Predictions of a model fitted to DFT for known or invented materials (not calculations):

[ML-r²SCAN] C13H15N3S (Cc): bulk modulus = 10.2 GPa
[ML-r2SCAN+rVV10] C18H18N8Pd (P-1): bulk modulus = 13.6 GPa
[ML-r2SCAN+rVV10] potassium indium selenide (K₅InSe₄) (Pmn2₁): bulk modulus = 18.2 GPa
[ML-r²SCAN] potassium francium arsenide (K₃Fr₃As₂) (P2₁/m): bulk modulus = 11.9 GPa